Estimates for ideal, clean interfaces

## ZrB₂(0001) (P6/mmm) covered by Pd(111) (Fm3̄m)
ML-estimated r2SCAN+rVV10 results
work of separation: 5.51 J/m²

## Fm-3m Pt(111) on Cmcm YGe(111)
ML-estimated r2SCAN+rVV10 results
work of separation: 3.67 J/m²